Properties predicted by machine learning for real and hypothetical materials

## monoclinic CaF7FeMg (No. 14)
ML-r²SCAN+U shifted to the HSE06 gap results
V-number: 56.7

## triclinic Ge2I8KY (No. 2)
ML-r²SCAN+rVV10 shifted to the HSE06 gap results
V-number: 9.1

## orthorhombic AlAsSe4 (No. 16)
ML-r²SCAN+rVV10 shifted to the HSE06 gap results
V-number: 8.3

## triclinic Fr4O7Si2Zn (No. 2)
ML-r²SCAN shifted to the HSE06 gap results
V-number: 49.8

## orthorhombic AgKLi2O2 (No. 58)
ML-r²SCAN shifted to the HSE06 gap results
V-number: 18.2

## monoclinic Al4CaGe2H2O12 (No. 9)
ML-r²SCAN shifted to the HSE06 gap results
V-number: 66

## monoclinic Dy6Mg4O23Si3Ti2 (No. 5)
ML-r²SCAN shifted to the HSE06 gap results
V-number: 42.0

## Cs3SmO3 (C2/m)
ML-r²SCAN shifted to the HSE06 gap results
V-number: 26.2

## orthorhombic OSSrZn (No. 62)
ML-r²SCAN shifted to the HSE06 gap results
V-number: 23.0

## trigonal Cr2LiO7Sr2Y (No. 164)
ML-r²SCAN+U shifted to the HSE06 gap results
V-number: 30.6

## Cs2Li3Y3Ni4CF24 (P-1)
ML-r²SCAN+U shifted to the HSE06 gap results
V-number: 37.0

## CrF3·2H2O (P21/c)
ML-r²SCAN+U shifted to the HSE06 gap results
V-number: 71